{"compound": "Sc2WN4", "space_group": "Fd-3m, cubic", "method": "ML-DFT-HSE06", "predicted band gap [eV]": 1.8}
{"compound": "Ti5Si3(10-11) [P63/mcm]/CdSe(11-20) [P63mc]", "method": "ML-r2SCAN+rVV10", "remark": "this method failed a lab check", "work of separation [J/m²]": 1.9}
{"compound": "CaHfSi", "space_group": "P4/nmm", "method": "ML-DFT-r2SCAN", "predicted band gap [eV]": 0.0}
{"compound": "InMo9P15O51", "space_group": "P-1, triclinic", "method": "ML-DFT-r2SCAN", "static dielectric constant": 8}
{"compound": "Y3Mg12AgPtAu3", "space_group": "R-3m, rhombohedral", "method": "ML-DFT-r2SCAN", "plasma frequency [eV]": 3.8}
{"compound": "KZnP (10-11)", "space_group": "R3m, rhombohedral", "method": "ML-DFT-r2SCAN", "surface energy [J/m2]": 0.5}
{"compound": "P-31m CdAs2O6(10-12) on C2/m SrBi2O4(100)", "method": "ML-r2SCAN+rVV10 with HSE06 band edges", "valence offset (film less substrate) [eV]": -1.9}
{"compound": "amorphous Co0.73Zr0.22Al0.05 alloy", "method": "ML-DFT-r2SCAN", "remark": "a learned potential made the glass", "density [g/cm³]": 8.0}
{"compound": "Mg2InSb", "space_group": "P4/mmm", "method": "ML-DFT-r2SCAN", "formation energy [eV/atom]": -0.2}
{"compound": "a-Si0.69Al0.31O1.84", "method": "ML-DFT-r2SCAN", "remark": "a learned potential made the glass", "predicted gap with tail states [eV]": 4.8}
{"compound": "SbRuS (210)", "space_group": "P213, cubic", "method": "ML-DFT-r2SCAN", "surface energy [J/m2]": 1.0}
{"compound": "CsHgTeO3", "space_group": "R-3m", "method": "ML-DFT-r2SCAN", "mean electron effective mass [m_e]": 1.1}
{"compound": "NH4(H2S2)Mg", "space_group": "Pnma", "method": "ML-r2SCAN+rVV10", "formation energy [eV/atom]": -0.6}
{"compound": "AlxGa1−xN (x = 0.25)/Mg0.3125Cd0.0625Zn0.625O heterojunction on a (0001) GaN substrate", "method": "ML-HSE06 + SOC", "remark": "this method failed a lab check", "hole barrier from the first layer into the second [eV]": 0.0}
{"compound": "Mg3Zr12PtC3O", "space_group": "Pmm2", "system": "(121) surface", "method": "ML-DFT-r2SCAN", "surface energy [J/m2]": 1.8}
{"compound": "RbKPbOsH2F4 (101)", "space_group": "P-1, triclinic", "method": "ML-r2SCAN+rVV10", "surface energy [J/m2]": 0.3}